ML estimates for known or invented materials (not calculations):

Calculations on InAuMg2Se4 (I-42m) with ML-r2SCAN+rVV10 yield a cohesive energy including spin-orbit coupling of 3.47 eV/atom.
Calculations on C6H17InN3S3 (P-1) with ML-r2SCAN + spin-orbit coupling yield a spin-splitting coefficient α_CB of 0.0000 eV Å.
Calculations on In3TaTi4 (I4/mmm) with ML-r²SCAN yield an intensity reflection coefficient at 450 nm of 51.8 %.
With ML-r2SCAN shifted to the HSE06 gap, we obtain for NaLaSe2O8 (Pmma) a V-number of 51.0.
Calculations on Fe8H8O14P2V4 (P21/c) with ML-r2SCAN+rVV10 yield a formation energy E_f calculated with spin–orbit coupling (SOC) of -1.38 eV/atom.
With ML-r2SCAN+rVV10, we obtain for cubic rubidium hexachlorostannate (100) covered by orthorhombic calcium titanate (010) a dipole-induced potential shift at the interface of 1.32 eV.
Calculations on Ni2CoUO6 (C2) with ML-r2SCAN+U yield an E(lowest non-FM order) − E(FM) of -10 meV per magnetic atom.
Calculations on Ru4BaSb4 (I4/m) with ML-r²SCAN yield an energy of the lowest plasmon mode of 14.5 eV.
Calculations on C2H4N8O2Rb2 (P21/c) with ML-HSE06 yield an α_e of 10.9 Å³ per formula unit.
With ML-r²SCAN, we obtain for CrInLa3S7 (P1) (at a temperature of 300 K) a phonon frequency below which 50% of the heat is carried of 29.5 cm⁻¹.
With ML-r²SCAN, we obtain for V2TaTlO8 (Pnma) an estimated minimum vertical band gap in the presence of SOC of 3.10 eV.
Calculations on K4SbCe3S8 (R-3m) with ML-r2SCAN+rVV10 shifted to the HSE06 gap yield a c-axis refractive index at 589 nm of 2.08.
Calculations on RhPd10GaY2La2 (Pbam) with ML-r²SCAN yield a L* (CIELAB colour) of 78.2.
With ML-r2SCAN+U, we obtain for Fe3V3BeO13 (P2/c) a maximum phonon frequency of 1044 cm⁻¹.
Calculations on Y6Sr5SeS13 (Amm2) with ML-r²SCAN yield a calculated density of 3.82 g/cm3.
With ML-r²SCAN, we obtain for Al3AuZr2 (Fmmm) an intensity reflection coefficient at 650 nm of 51.1 %.
Calculations on TlCa2Rb4F9 (R3m) with ML-r2SCAN shifted to the HSE06 gap yield a V-number of 47.4.
Calculations on V_Sr⁰ in GaSr3Sb3 (Cc) (under strontium-rich conditions) with ML-r2SCAN+rVV10 yield a ΔM_net of 0.00 μ_B.
Calculations on GaIr2YSi (P4/nmm) with ML-r²SCAN yield a C11 of 232 GPa.
With ML-r²SCAN, we obtain for Zn2CeH7 (P41212) a valence-band hole effective mass within the ab plane of 18.4 m0.
Calculations on UCr2O6 (P-31m) with ML-r²SCAN yield an E(lowest non-FM order) − E(FM) of -23 meV per magnetic atom.
With ML-r²SCAN, we obtain for RhPd4Zr3Th3 (Cmcm) a max. plasma freq. of 3.66 eV.
Calculations on MoCr2Sr3O9 (P63/mmc) with ML-r2SCAN + spin-orbit coupling yield a r2SCAN E_g w/ SOC of 1.08 eV.
With ML-r²SCAN, we obtain for SnWB (Pnma) an estimated band-gap energy (incl. SOC) of 0.00 eV.
Calculations on GaZn2AgSe4 (P1) with ML-r2SCAN+rVV10 and r2SCAN yield a highest polar LO phonon frequency of 266 cm⁻¹.
With ML-r2SCAN+rVV10, we obtain for Si4H10BrNO3 (P21) a first-order pressure coefficient of the electronic gap of 31 meV/GPa.
With ML-r²SCAN, we obtain for InRu2Sc2 (Immm) a C11 of 182 GPa.
With ML-r2SCAN+U, we obtain for the TiMnF6(100) surface (Fm-3m) an isotropic surface stress f (tensile positive) of 0.74 N/m.
Calculations on Al3AsS (Pnma) with ML-r²SCAN yield a figure of merit ρ_0λ of 39.6 ×10⁻¹⁶ Ω m².
Calculations on Cu2Ga2Zn4AsSe9S (R3) with ML-r2SCAN+rVV10 and r2SCAN yield a maximum longitudinal g coefficient of 28 mV m/N.
With ML-r²SCAN, we obtain for Ir2Sr3H12 (P1) a C12 of 27 GPa.
Calculations on Sn3Cd2 (I4/mmm) with ML-r²SCAN yield an intensity reflection coefficient at 450 nm of 82.9 %.